Compound; Space group; Method; Cohesion energy [eV/atom]
CoCu6La6Sr2; P-3m1, no. 164; ML-r2SCAN meta-GGA; 3.72
barium perrhenate; P-3m1, no. 164; ML-r2SCAN meta-GGA; 5.86
LiZr2N3; Cmcm, no. 63; ML-r2SCAN meta-GGA; 6.13
Cs3KGa4O8; P21/c, no. 14; ML-r2SCAN+rVV10; 4.39